Machine-learning estimates, not calculations

When W on Hf's site next to interstitial Hf in monoclinic HfO2 (P21/c) is calculated with ML-predicted HSE06 (remark: shallow levels aren't counted), the (+6/+5) level's depth below the conduction band minimum is 3.88 eV.
We ran ML-predicted HSE06 on a H interstitial defect complexed with an As atom occupying a N lattice site in AlN (remark: shallow levels aren't counted) and found that its (+1/−1) level's depth below the conduction band minimum is 2.23 eV.